Surrogate-model predictions:

ML-r2SCAN with hybrid band edges run on Pr0.9Ho0.1O1.29N0.14/GaN (remark: a learned potential made the glass; this method failed a lab check; 4f levels left out) finished: electron barrier height = 1.09 eV
ML-r²SCAN run on La2PdAuZn4 (space group Aem2, #39) finished: bulk modulus K = 78 GPa
ML-r2SCAN+rVV10 run on I-42m Cu2CdSiTe4(103) grown on R-3c GaF3(01-12) (remark: this method failed a lab check) finished: work per unit area to separate the interface into two free surfaces = 0.56 J/m²
ML-r2SCAN+rVV10 run on I-42m Zr3GeO8(001) on Pm-3m CsCl(110) (remark: this method failed a lab check) finished: work per unit area to separate the interface into two free surfaces = 0.49 J/m²
an ML model of the study of adsorption in HSE06 (starting from r2SCAN's structures) run on La6In5Bi (031) (space group Immm, #71) finished: E_ads(H) from HSE06 = -0.72 eV
ML-HSE06+SOC run on InSb/In0.875Al0.125As0.25P0.75 on In0.5625Al0.4375As(001) (remark: this method failed a lab check) finished: conduction-band offset (In0.875Al0.125As0.25P0.75 minus InSb) = -0.04 eV
an ML model of a dielectric-dependent hybrid+SOC run on CaSnO3/BaSnO3 on GdScO3(001) (remark: this method failed a lab check) finished: valence-band offset (CaSnO3 minus BaSnO3) = -0.11 eV
ML-r2SCAN+rVV10 with HSE06 band edges run on 1L WSi2N4 contacted by CoSi2(110) (remark: this method failed a lab check) finished: Schottky barrier Φ_n = 1.78 eV